Surrogate-model predictions

[estimated r2SCAN+rVV10] TiAl(101) coating on GaN(112̄0) (wurtzite type) (remark: this method failed its lab check): separation work = 2.69 J m⁻²